# Neural-network predictions for materials that may not exist (not calculations)

[ML-r²SCAN+rVV10] CuPd (110) deposited on HfSiO4 (100) (remark: this method failed a lab check): ideal work of separation = 1.0 J/m2